These calculated values have been blurred a little, so none is exact

## quartz (SiO2) (space group P3221), Li interstitial next to a substitutional Sn impurity at the Si site
approximate HSE06 results
transition level above valence band (+1/0): 4.45 eV

## Si, Cl interstitial next to S at a substitutional site
approximate HSE06 results
remark: the host may rearrange around S_Si–Cl_i(-1); at or just beyond a band edge in HSE06
transition level above valence band (0/-1): 1.04 eV

## AlN (aluminum nitride), substitutional S impurity at the N site next to a substitutional Be impurity at the Al site
approximate HSE06 results
remark: at or just beyond a band edge in HSE06
transition level above valence band (0/-1): 6.23 eV

## GaSb (gallium antimonide), Sb vacancy defect next to a substitutional Te impurity at the Sb site
approximate HSE06 results
remark: Te_Sb–v_Sb(0) can rearrange into a lower defect; the host may rearrange around Te_Sb–v_Sb(0); Te_Sb–v_Sb can rearrange into a lower defect
transition level below conduction band (0/-2): -0.39 eV

## ordered ferroelectric Hf0.5Zr0.5O2, Ga_i diffusion, charge state +3
approximate r²SCAN results
migration barrier (along [1 0 0]): 2.07 eV

## zircon-type HfSiO4, substitutional Ti impurity at the Hf site next to a substitutional Al impurity at the Si site
approximate HSE06 results
binding energy (positive if they attract) (between neutral defects): 0.12 eV

## InGaZnO4 (indium gallium zinc oxide) (space group P2/m), O vacancy defect next to a substitutional Si impurity at the Ga site, an ordered alloy
approximate HSE06 results
binding energy (positive if they attract) (Si_Ga(+1) + v_O(+2) → Si_Ga–v_O(+3)): -0.43 eV

## rutile TiO2 (space group P42/mnm), O vacancy
approximate HSE06 results
remark: sensitive to the host's soft mode
transition level above valence band (+1/0): 3.5 eV